{"compound": "monoclinic K1 Na2 O4 Rh1", "space_group": "P2/m", "method": "ML-r2SCAN shifted to the HSE06 gap", "refractive index at 589 nm": 2.5}